README: all listed values are machine-learned estimates of what the stated method would give and should not be cited as calculations or measurements. Some random noise has been added.

Our estimated DFT (r2SCAN) estimate of the segregation energy per dopant atom for one arsenic atom in place of a host Si atom located at the Si(111)/TaNi2 boundary (remark: an idealized interface) is -0.8 eV.
What does estimated hybrid DFT (HSE06) give for the full dissociation energy (cost of separating the cluster into a vacancy and individual dopants, all neutral) of a vacancy whose nearest neighbours include two Al and two C in diamond-cubic Ge (Fd-3m)? 0.7 eV.
With estimated r²SCAN+rVV10, the relaxed separation energy per unit area for the RuAl(110)/Re-terminated rhenium diboride-structured ReB2(0001) junction incorporating 9.8e14 oxygen atoms per square centimetre (remark: this method has passed no lab check, and failed one on pairs that react) is 1.65 J m⁻².
The estimated DFT (r2SCAN) value of the best-site segregation energy (interface minus semiconductor interior) for an interface between Li and Si(111) containing carbon on a host lattice site (remark: an idealized interface) is -0.6 eV.
The estimated DFT (r2SCAN) data give the interfacial segregation energy (energy at the preferred interface site, taking the semiconductor interior as zero) for an interface between CoSi2 and Ge(111) containing interstitial titanium (remark: an idealized interface) as -3.0 eV.
Here the binding energy E_b (positive means attraction) for neutral defects for a vacancy of Hf next to Cd on Si's site in HfSiO4 (I41/amd) is given by estimated hybrid DFT (HSE06) as 2.9 eV.
Evaluating the pairing energy (neutral defects, positive if bound) for the complex formed by a Mn interstitial and a Zr interstitial in Si with estimated hybrid DFT (HSE06) gives 1.3 eV.
The short answer is that the estimated DFT (r2SCAN) interface segregation energy (lowest-energy interface site minus semiconductor bulk site) for the N_i defect sitting between the NbSi2 (CrSi2 type) film and the Ge(110) surface (remark: an idealized interface) is -2.7 eV.
The E$_{bind}$ for neutral pair from neutral constituents (> 0 is attractive) for a Br–N defect pair (Br$_{\mathrm{Si}}$–N$_{\mathrm{i}}$) in zinc-blende SiGe (No. 216, an ordered alloy), according to estimated hybrid DFT (HSE06), is about 1.37 eV.
In the case of In(101) on anti-anatase-structured Mo2N(100) with 8.9 atoms of chlorine per square nanometre where the two meet (remark: not checked against measurements), the relaxed film-substrate work of separation from estimated DFT (r2SCAN) is 0.17 J m⁻².
System: nitrogen at a site normally held by Si at an interface site in the Ga/Si(110) stack (remark: an idealized interface); functional: estimated DFT (r2SCAN); segregation energy (negative when the best interface site is more stable than a site inside the semiconductor): -1.9 eV.
The short answer is that the estimated hybrid DFT (HSE06) binding energy (positive if they attract) (between neutral defects) for Si on O's site next to interstitial F in wurtzite ZnO (P63mc) is 2.62 eV.
Note that the estimated DFT (r2SCAN) interfacial work of separation for tugarinovite-structured MoO2(010) covered first with carbon at an areal density of 9.9 nm^-2 and then with Ru(0001) (remark: not checked against measurements) is 1.56 J m⁻².
As for an interface holding 11.7 atoms of oxygen per square nanometre between Rh(001) and SiO2(0001) (quartz type) (remark: this method failed a lab check: a work of adhesion's change between two substrates), the impurity-modified work of separation with estimated r²SCAN+rVV10 comes out at 0.5 J m⁻².
We report the estimated DFT (r2SCAN) segregation energy per atom (most stable interface position minus a position inside the semiconductor) for the chromium interstitial at the interface of Nb on Si(110) (remark: an idealized interface) as -2.4 eV.
Density functional theory with estimated DFT (r2SCAN) puts the segregation energy (minimum dopant energy over interface sites minus its energy within the semiconductor) for an extra scandium atom between lattice sites at an interface site in the Hf0.7Ga0.3O1.85/SiGe3(001) stack (remark: an idealized interface; a learned potential made the glass) at -4.1 eV.
Applied to diamond-cubic Ge (Fd-3m) containing one cobalt atom in an interstitial position attached to a vacancy decorated with one Sn on adjacent substitutional sites (remark: all defects neutral), estimated hybrid DFT (HSE06) gives the interstitial trapping energy as 3.34 eV.
If estimated DFT (r2SCAN) is used for an interface holding oxygen at a dose of 9.3e14 cm^-2 between W(110) and rock salt-structured CaO(110) (remark: not checked against measurements), the resulting relaxed interfacial work of separation is about 0.9 J m⁻².
